1. C22H12MnO8 (space group P-1): ML-HSE estimated least direct gap 2.81 eV
2. Ta2PdPt (space group P4mm): ML-r²SCAN elastic constant (C11) 305 GPa
3. SrSi2Ge2 (space group I4/mmm): ML-r²SCAN resistivity times mean free path 14.8 ×10⁻¹⁶ Ω m²
4. C2H4NaO5P (space group P21/c): ML-HSE estimated band gap with spin-orbit coupling 6.86 eV
5. YSrH3Cl2 (space group Ibam): ML-r²SCAN shifted to the HSE06 gap onset of direct absorption at 1 per μm 3.70 eV
6. TaZn2AsPd11 (space group P4/mmm): ML-r²SCAN Young's modulus 159 GPa
7. Co5Zr12DySi3P11 (space group Cmm2): ML-r²SCAN states at Fermi level 0.381 per eV per atom
8. Ti5O2W5 (space group Cm): ML-r²SCAN states at Fermi level with spin-orbit coupling 0.586 per eV per atom
9. C5H11TiCoO6 (space group Cc): ML-r²SCAN+U+rVV10 estimated gap slope with log volume 0.33 eV
10. Pt5Ga3 on 3C-SiC(110): ML-r²SCAN with HSE06 band edges (remark: this method failed a lab check) hole barrier 1.55 eV
11. CsB3Cr2O14H6 (space group R-3m): ML-HSE estimated band gap with spin-orbit coupling 4.22 eV
12. NaRb3I2Cl2 (space group Ama2): ML-r²SCAN+rVV10 shifted to the HSE06 gap refractive index at 589 nm (along c) 1.69